- AgAlTeS in Cc: ML-r²SCAN+rVV10 highest LO phonon frequency at Γ 458 1/cm
- orthorhombic TlDy2CuBr4 in Cmcm: ML-r²SCAN+rVV10 highest LO phonon frequency at Γ 194 1/cm
- orthorhombic Ba6Al5TlP10 in P212121: ML-r²SCAN highest LO phonon frequency at Γ 456 1/cm
- monoclinic Cu2BeSnTe2S2 in C2: ML-r²SCAN highest LO phonon frequency at Γ 504 1/cm